Within ML-r2SCAN+rVV10 with HSE06 band edges, an orthorhombic lanthanum indate (100)/tetragonal BST50(100) [perovskite (110)] stack is found to have a hole barrier from the film into the substrate of -0.19 eV.
amorphous Sb3Te87Ga10 was studied in ML-r2SCAN+rVV10 (remark: a learned potential made the glass), where its Young modulus equals 20.4 GPa.
Within ML-r2SCAN+U, orthorhombic MnNbO4Si (Imma) is found to have a shear modulus G of 79 GPa.
KNbO3/YInO3 on BaTi0.25Ge0.75O3(001) was studied in an ML model of a dielectric-dependent hybrid + spin-orbit coupling (remark: this method failed a lab check), where its electron barrier from the first layer into the second layer equals 2.01 eV.
A F-on-Se substitution in cubic beryllium selenide (BeSe) (F-43m) was studied in ML-DD-RSH-CAM (remark: further charges may be stable), where its donor level (+/0) above Ev equals 3.19 eV.
YLF(112) covered by vanadium(110) was studied in ML-r2SCAN+rVV10 with HSE06 band edges, where its Schottky barrier to the conduction band equals 3.50 eV.
Within ML-HSE06, monoclinic CaO4PdRb (C2/m) is found to have an estimated VBM–CBM gap of 0.62 eV.
BiLa3Ti5O16 (C2/m) was studied in ML-r²SCAN, where its optical dielectric constant equals 5.90.
antifluorite sodium monoxide was studied in ML-r²SCAN, where its orientation-averaged linear expansion coefficient α(300 K) equals 25.0 ppm/°C.
Within ML-r2SCAN+rVV10, the Td-WTe2/antimony telluride monolayer contact is found to have a work of adhesion W_adh for rigid separation of 0.26 J/m^2.
HfV3O9 (Cmc21) (at 300 K) was studied in ML-r2SCAN+U, where its lattice contribution to thermal conductivity in the isotopically pure limit equals 1.92 W/mK.
Within ML-r²SCAN, the (120) face of tetragonal HfPd2Te4Zn (I-4) is found to have a surface energy of 0.33 J/m^2.
Within ML-r2SCAN+U+rVV10, the (110) face of monoclinic Ni17O24 (P2/m) is found to have a valence band maximum below the vacuum level of 5.95 eV.
O vacancy (Vac_O) diffusion in monoclinic Ca2O6PtZr (P2_1/c) (ion charge: -2, path: the easiest) was studied in ML-HSE06 on a learned potential's paths, where its E_mig equals 1.19 eV.
HfTi8S6 (P2/m) was studied in ML-r²SCAN, where its shear modulus G equals 74 GPa.
tetragonal Cu6Fe2Ge3S12Zn (I-4) (temperature: 300) was studied in ML-r2SCAN+rVV10, where its isotopically pure average lattice thermal conductivity at 300 K (r2SCAN, BTE) equals 7.5 W/mK.
The (010) face of orthorhombic As4GeSnZn2 (Pmn2_1) was studied in an ML model of the study of adsorption in HSE06 (starting from r2SCAN's structures), where its CO adsorption energy (HSE06) equals -0.26 eV.
A Te-on-Cu antisite defect in monoclinic AlCuSeTe (P2_1) was studied in ML-HSE06 (remark: further charges may be stable), where its acceptor level (0/-) above Ev equals 1.04 eV.
monoclinic GeO6SnSr2 (C2/m) was studied in ML-r²SCAN, where its electron effective mass m* equals 0.30 mₑ.
Within ML-r²SCAN, Ca2SrMoO6 (P21/c) is found to have an optical dielectric constant of 4.32.
S on P's site in SrGe2P2 (P42mc) was studied in ML-HSE06 (remark: further charges may be stable), where its donor level (+/0) above Ev equals 1.15 eV.
Within ML-PBEsol, monoclinic AlAu4Ti (C2/m) is found to have an electron-phonon resistivity at 300 K of 28.1 uOhm cm.
Within ML-r²SCAN, orthorhombic Ca7Cu3O10 (Fdd2) is found to have a formation enthalpy of -2.44 eV atom⁻¹.
Within ML-r²SCAN, the (10-2) surface of Ba2SrGe2N2 (P21/m) is found to have a surface energy of 0.62 J/m^2.
Within ML-PBEsol, the (11-24) face of hexagonal magnesium monoxide (MgO) (P6_3/mmc) is found to have a surface energy of 1.78 J/m^2.
Within ML-r2SCAN+rVV10 with HSE06 band edges, the titanium carbide (100)/WSi2N4 monolayer contact (remark: this method failed a lab check) is found to have a Schottky barrier to the conduction band of 1.39 eV.
Within ML-r²SCAN, the (001) face of monoclinic Hf6N15SmTa6 (C2/m) is found to have a surface energy of 1.46 J/m^2.
Within ML-r²SCAN, orthorhombic chromium diphosphide (CrP2) (Pnnm) is found to have a bulk modulus B0 of 130 GPa.
Pm-3m HoTl(110) on Fm-3m CeO2(110) was studied in ML-r2SCAN+rVV10 with HSE06 band edges (remark: this method failed a lab check; 4f levels left out), where its Schottky barrier to the conduction band equals 0.64 eV.
Within ML-r2SCAN+rVV10, the (111) surface of Au2SeS4 (P21/m) is found to have a surface energy of 0.27 J/m^2.
Within ML-HSE06, BaPbCl2F2 (P4mm) is found to have an estimated VBM–CBM gap of 5.13 eV.
Within ML-G0W0 with spin-orbit coupling, orthorhombic CrCuS4Ti (Pnma) is found to have an estimated VBM–CBM gap of 0.60 eV.